Predictions of a model fitted to DFT for real and hypothetical materials (not simulated directly)

| compound | space group | method | bulk modulus B [GPa] |
|---|---|---|---|
| CaCd2BeO4 | I-42m | ML-r2SCAN meta-GGA | 117 |
| Ni12SbAs3Se16 | I4_1/a, No. 88 | ML-r2SCAN+rVV10 | 95 |
| BaCo(SO4)2 | Cc, No. 9 | ML-r2SCAN+U | 51.5 |
| Ba2LaRuAl6 | Fm-3m, No. 225 | ML-r2SCAN meta-GGA | 59 |
| Mg5Si4Bi | P4/mmm | ML-r2SCAN meta-GGA | 61 |
| Li2Ca2H12PdRh | F-43m, No. 216 | ML-r2SCAN meta-GGA | 55 |
| Sc4SbTe3 | Pm-3m, No. 221 | ML-r2SCAN+rVV10 | 71 |
| PtNi4 | Cmmm, No. 65 | ML-r2SCAN meta-GGA | 221 |